At the ML-r²SCAN level, tetragonal Zr4TaN4 [I4/m, No. 87] shows a total DOS at the Fermi energy calculated with SOC of 0.303 per eV per atom. At the ML-r²SCAN level, hexagonal Y6RuSb2 [P-62m, No. 189] shows a saturation magnetization of 0.059 T. At the ML-r²SCAN+rVV10 level, triclinic B6N3Te2F8 [P-1, No. 2] shows a volumetric mass density of 3.08 g/cm^3. According to ML-HSE06 with spin–orbit coupling, Al0.875Ga0.125As0.0625Sb0.9375/Al0.4375Ga0.5625As0.125Sb0.875 on InAs(001) has an estimated band gap of the second layer of 1.10 eV. At the ML-r²SCAN shifted to the HSE06 gap level, SrMg2TeO6 [P21/c] shows a long-wavelength limit of the optical refractive index n_∞ of 1.77. According to ML-r²SCAN+D4, monoclinic Hg(AsF6)Cl [C2, No. 5] has a volume per atom of 15.9 Å3/atom. At the ML-r²SCAN level, rhombohedral MgCa3Ga8 [R3m, No. 160] shows an interband part of Im ε(ω) at a photon energy of 1.25 eV of 28.0. According to ML-r²SCAN+U+rVV10, Mn3F10 [Cmmm] has a reflectance at a wavelength of 550 nm of 7.8 %.